Learned estimates of DFT results for materials that may not exist (not first-principles results):

Compound	Space group	Theory	Result
Zn<sub>2</sub>SrBa<sub>2</sub>	Cmmm	ML-r2SCAN	plasma frequency 2.98 eV
Sn14Sb7PtAu30	P4/mmm	ML-r2SCAN	plasma frequency 4.97 eV
Sr2RhNb4O9	P-6m2	ML-r2SCAN, from the Fermi surface	directionally averaged Drude plasma energy 1.89 eV
IrNiHf<sub>4</sub>	Cmmm	ML-r2SCAN	unscreened plasma frequency ω<sub>p</sub> from the r²SCAN functional 4.00 eV
Pd<sub>2</sub>NiCu<sub>3</sub>Fe<sub>4</sub>Al	R-3m	ML-r2SCAN	plasma frequency 5.45 eV
Zr3TiC4	Pm-3m	ML-r2SCAN, from the Fermi surface	directionally averaged Drude plasma energy 3.08 eV
MgTi2AlIr2Ga2	C2	ML-r2SCAN	plasma frequency 1.93 eV
Al<sub>5</sub>Au<sub>7</sub>La	Imm2	ML-r2SCAN	plasma frequency 4.07 eV
ordered Hf<sub>0.75</sub>Ti<sub>1.25</sub>C	R3m	ML-r2SCAN	plasma frequency 2.58 eV
Cs7KLi64Br8	R3m	ML-r2SCAN	unscreened plasma frequency ω<sub>p</sub> from the r²SCAN functional 2.76 eV
PtPd<sub>2</sub>Sc<sub>4</sub>	Cmmm	ML-r2SCAN	plasma frequency 4.01 eV
La12Co5Al	C2/m	ML-r2SCAN	plasma frequency 2.26 eV
Ga<sub>3</sub>Au<sub>2</sub>Ti<sub>3</sub>	Immm	ML-r2SCAN	plasma frequency 2.92 eV
ordered Hf<sub>1.5</sub>Ti<sub>0.5</sub>Ni	P4<sub>2</sub>/mmc	ML-r2SCAN	plasma frequency 2.60 eV
Sr2Cu3AgGe4	P-4m2	ML-r2SCAN	plasma frequency 5.36 eV
Ti6Zr5S	C2/m	ML-r2SCAN+rVV10	plasma frequency 2.13 eV
Fe<sub>3</sub>Hf<sub>5</sub>	P4/mmm	ML-r2SCAN	plasma frequency 3.28 eV
MgSc6Mn3Zn18	P4mm	ML-r2SCAN	plasma frequency 3.09 eV
Ga<sub>3</sub>CoTi<sub>2</sub>	P6<sub>3</sub>/mmc	ML-r2SCAN	plasma frequency 2.19 eV
SiTiNi	Imma	ML-r2SCAN	plasma frequency 1.90 eV
GaIrMg<sub>2</sub>Ba	P4/mmm	ML-r2SCAN	plasma frequency 2.96 eV
Ti<sub>2</sub>CSb	P4/mmm	ML-r2SCAN	plasma frequency 4.85 eV
As<sub>5</sub>Co<sub>2</sub>PtGa<sub>2</sub>	Ama2	ML-r2SCAN	plasma frequency 2.88 eV
HfCrSi2	Pbam	ML-r2SCAN	plasma frequency 1.73 eV
CuNiW<sub>2</sub>	Pbcm	ML-r2SCAN	plasma frequency 4.41 eV
Mg9Fe2Au	P4/mmm	ML-r2SCAN	plasma frequency 3.92 eV
Zr<sub>7</sub>AlN<sub>8</sub>	Fm-3m	ML-r2SCAN	plasma frequency 6.04 eV
YCa<sub>4</sub>Te<sub>5</sub>	I4/mmm	ML-r2SCAN+rVV10	plasma frequency 2.31 eV
ZrHf<sub>4</sub>N<sub>4</sub>	C2/m	ML-r2SCAN	plasma frequency 4.01 eV
Mn<sub>4</sub>Ta<sub>3</sub>Ti	P4/mmm	ML-r2SCAN	plasma frequency 4.88 eV
Hg<sub>6</sub>Zn<sub>2</sub>Al<sub>4</sub>Pr	I4mm	ML-r2SCAN	plasma frequency 4.96 eV
Ga<sub>2</sub>ZnIrBa	P4/mmm	ML-r2SCAN	plasma frequency 2.94 eV